Surrogate-model predictions

ML-estimated r²SCAN+rVV10 predicts that cubic LaNi2(111) deposited on hexagonal Be(0001) has a work of separation (WoS) of 2.6 J m-2. ML-estimated r²SCAN+rVV10 gives monoclinic Ta6S(001) deposited on rhombohedral RbSmO2(10-14) (remark: this method failed a lab check: work of separation) a work of separation (WoS) of 1.5 J m-2.